Neural-network predictions for real and hypothetical materials:

ML-HSE06 with spin–orbit coupling predicts that Zn0.625Cd0.375S0.5Se0.5/In0.5Al0.1875Ga0.3125P on GaAs(001) (remark: this method failed a lab check) has a hole barrier from the first layer into the second of -0.51 eV.
ML-HSE06 with spin–orbit coupling predicts that Al0.5625Ga0.4375As/In0.125Al0.875As0.9375Sb0.0625 on InAs(110) (remark: this method failed a lab check) has a hole barrier from the first layer into the second of 0.13 eV.
ML-HSE06 with spin–orbit coupling predicts that the interface of In0.5625Al0.4375As with Hg0.125Cd0.875Se grown on GaSb(001) (remark: this method failed a lab check) has a hole barrier from the first layer into the second of 0.59 eV.
ML-HSE06 with spin–orbit coupling gives the interface of InAs0.875P0.125 with In0.5Al0.5As grown on InP(001) (remark: this method failed a lab check) a hole barrier from the first layer into the second of 0.35 eV.
ML-HSE06 with spin–orbit coupling gives the interface of Ge with Hg0.3125Zn0.6875Se grown on InP(001) (remark: this method failed a lab check) a hole barrier from the first layer into the second of 1.12 eV.
ML-HSE06 with spin–orbit coupling gives the interface of Ge with In0.3125Al0.5Ga0.1875As grown on AlP(001) (remark: this method failed a lab check) a hole barrier from the first layer into the second of 0.81 eV.
ML-HSE06 with spin–orbit coupling predicts that the interface of Cd0.75Mg0.25Te with Cd0.3125Mg0.6875Te grown on CdTe(001) (remark: this method failed a lab check) has a hole barrier from the first layer into the second of 0.28 eV.
ML-HSE06 with spin–orbit coupling predicts that the interface of Si0.78125Ge0.21875 with GaAs0.6875P0.3125 grown on Al0.4375Ga0.5625As(001) (remark: this method failed a lab check) has a hole barrier from the first layer into the second of 0.12 eV.
ML-HSE06 with spin–orbit coupling gives the interface of GaAs0.1875Sb0.8125 with AlAs grown on GaSb(001) (remark: this method failed a lab check) a hole barrier from the first layer into the second of 0.79 eV.
ML-HSE06 with spin–orbit coupling gives In0.5625Al0.125Ga0.3125As/Si0.34375Ge0.65625 on In0.2Ga0.8As(110) (remark: this method failed a lab check) a hole barrier from the first layer into the second of -0.29 eV.
ML-HSE06 with spin–orbit coupling predicts that the interface of Si0.8125Ge0.1875 with Hg0.125Zn0.875S0.875Se0.125 grown on Ge(110) (remark: this method failed a lab check) has a hole barrier from the first layer into the second of 1.22 eV.
ML-HSE06 with spin–orbit coupling gives InAs/In0.25Al0.25Ga0.5Sb on In0.9375Ga0.0625As(110) (remark: this method failed a lab check) a hole barrier from the first layer into the second of -0.67 eV.
ML-HSE06 with spin–orbit coupling gives InP0.625Sb0.375/In0.25Al0.3125Ga0.4375As0.25Sb0.75 on InAs0.8125Sb0.1875(001) (remark: this method failed a lab check) a hole barrier from the first layer into the second of -0.20 eV.
ML-HSE06 with spin–orbit coupling predicts that the interface of MgS0.875Se0.125 with Al0.5625Ga0.4375As grown on GaAs(001) (remark: this method failed a lab check) has a hole barrier from the first layer into the second of -2.17 eV.
ML-HSE06 with spin–orbit coupling gives In0.4375Ga0.5625As/Hg0.6875Cd0.3125S0.8125Te0.1875 on GaAs(001) (remark: this method failed a lab check) a hole barrier from the first layer into the second of 0.36 eV.
ML-HSE06 with spin–orbit coupling gives the interface of InP0.5625Sb0.4375 with AlP grown on GaSb(001) (remark: this method failed a lab check) a hole barrier from the first layer into the second of 0.62 eV.
ML-HSE06 with spin–orbit coupling predicts that the interface of In0.5Ga0.5P with In0.1875Ga0.8125P grown on GaAs(001) (remark: this method failed a lab check) has a hole barrier from the first layer into the second of -0.11 eV.
ML-HSE06 with spin–orbit coupling predicts that the interface of Zn0.1875Mg0.8125Se with Hg0.5625Cd0.4375S0.4375Se0.5625 grown on GaAs(110) (remark: this method failed a lab check) has a hole barrier from the first layer into the second of -0.96 eV.
ML-HSE06 with spin–orbit coupling predicts that the interface of Al0.8125Ga0.1875Sb with In0.25Ga0.75As0.25Sb0.75 grown on InP(001) (remark: this method failed a lab check) has a hole barrier from the first layer into the second of -0.24 eV.
ML-HSE06 with spin–orbit coupling gives Hg0.4375Zn0.1875Mg0.375S/ZnSe0.875Te0.125 on ZnSe(110) (remark: this method failed a lab check) a hole barrier from the first layer into the second of -0.78 eV.
ML-HSE06 with spin–orbit coupling predicts that the interface of In0.6875Ga0.3125As0.5P0.5 with In0.5Ga0.5As0.3125Sb0.6875 grown on InP(001) (remark: this method failed a lab check) has a hole barrier from the first layer into the second of -0.93 eV.
ML-HSE06 with spin–orbit coupling gives the interface of In0.6875Ga0.3125P with Al0.5Ga0.5As0.75Sb0.25 grown on GaAs(001) (remark: this method failed a lab check) a hole barrier from the first layer into the second of -0.57 eV.
ML-HSE06 with spin–orbit coupling predicts that InAs/Al0.625Ga0.375P0.25Sb0.75 on Al0.3125Ga0.6875Sb(001) (remark: this method failed a lab check) has a hole barrier from the first layer into the second of -0.25 eV.
ML-HSE06 with spin–orbit coupling predicts that the interface of In0.4375Ga0.5625Sb with Al0.0625Ga0.9375Sb grown on In0.5Al0.5As0.25Sb0.75(001) (remark: this method failed a lab check) has a hole barrier from the first layer into the second of 0.02 eV.